formula & symmetry & functional & result \\
\hline
PdLu4 & Ccce, No. 68 & an ML model of the bands' velocities (r²SCAN, with PBEsol's spin-orbit correction) & plasma energy in r2SCAN 2.04 eV \\
CaMn8Rh4O22 & P4/nbm, No. 125 & ML-r²SCAN+U & plasma frequency 1.31 eV \\